Estimates, from a fitted model

Columns: ML-estimated bulk modulus [gigapascals]; ML-estimated Debye temperature [K]; ML-estimated H_V [GPa]; ML-estimated thermal expansion coefficient [10⁻⁶/K]; ML-estimated enthalpy of formation [eV/atom]
ordered Sb0.5P0.5Pt2 (Cmcm) | 193, 192, 4.37, 10.8, -0.41
AsTeCl | 23.1, 177, 0.92, 23.5, -0.35
NbTiScHf (Im-3m) | 88, 228, 2.62, 9.1, -0.04
CaGa6 | 58, 278, 3.61, 17.8, -0.27
CoBiHf (F-43m) | 134, 283, 5.7, 8.8, -0.44
MgN | 106, 710, 7.5, 12.3, -0.69
Ce0.75P0.25 (Fm-3m) | 42.5, 192, 2.04, 13.1, -0.86
K3CoBAs2P | 24.1, 216, 2.52, 26.4, -0.42
FePSe (P21/c) | 130, 583, 9.5, 9.5, -0.43
SmO2 | 167, 418, 7.1, 11.2, -3.27
TlKSi2O6 | 70, 386, 5.5, 11.7, -2.42
TaSr2As3 | 44.1, 211, 3.71, 13.1, -0.96
FeZr6As2 | 124, 346, 8.9, 9.7, -0.78
Na6Se | 10.9, 193, 0.222, 52.0, -0.46
Ag(FeBi3)4 | 56, 138, 1.78, 17.6, 0.09
Rb2Si2O5 | 43.0, 354, 4.03, 16.4, -2.87
ZnNa2H4 | 20.4, 385, 1.44, 34.6, -0.22
Sc2MnO4 | 172, 576, 8.6, 6.6, -3.40
Fe4EuNaAs4 | 56, 259, 4.18, 20.7, -0.49
HoHO2 | 113, 399, 5.2, 10.9, -2.91
Tl0.9Ag0.1BiSe2 | 41.3, 156, 0.62, 17.9, -0.37
PtTl2Rb2Br8 | 13.3, 107, 0.56, 39.4, -1.05
Co3P | 196, 426, 7.6, 12.0, -0.40
NdHO2 (Pnma) | 90, 369, 5.01, 12.3, -2.82
PbGaIO2 (I4/mmm) | 42.5, 193, 2.45, 14.5, -1.45
CoO8V2Y | 103, 444, 7.2, 6.1, -2.54
Mg19Ge12 | 54, 414, 4.35, 16.6, -0.29
Yb0.8Zr0.2S | 75, 294, 4.07, 14.0, -2.24
CrBr2O6 | 17.7, 209, 1.87, 35.9, -0.47
TiPr3 | 35.1, 165, 0.82, 10.9, -0.05
RuN2 | 339, 709, 29.3, 4.8, 0.26
FeSmO2 | 120, 357, 5.7, 11.3, -2.65